| crystal | symmetry | theory | predicted band gap [eV] |
|---|---|---|---|
| Ag₂SiAs | Cmcm | ML-DFT-r2SCAN | 0.00 |